Surrogate-model predictions (not simulated directly)

When CoZnMnF6 [#6] is calculated with ML-HSE06, the reflectance R (hν < Eg) is 0.0427.